| crystal | space group | case | method | work function [eV] |
|---|---|---|---|---|
| Mg2SbN | Imma | (100) surface | ML-r2SCAN+rVV10 | 4.1 |